Surrogate-model predictions

When Li2CeN2(0001) covered by Ta2GaC(0001) is calculated with surrogate r²SCAN+rVV10 (remark: this method failed a lab check: work of separation), the interface separation energy is 1.09 J/m².

We ran surrogate r²SCAN+rVV10 on Fm-3m Co2FeAl(100) on F-43m GaSb(100) (remark: this method failed a lab check: work of separation) and found that its interface separation energy is 2.65 J/m².